ML-r2SCAN+rVV10 predicts that CuPd(110) on WSi2(110) (molybdenum disilicide structure) (remark: this method failed a lab check) has a wetting angle of 15 deg.
ML-r2SCAN+rVV10 gives CuZn(110) on SrF2(111) (fluorite structure) (remark: this method failed a lab check) a wetting angle of 139 deg.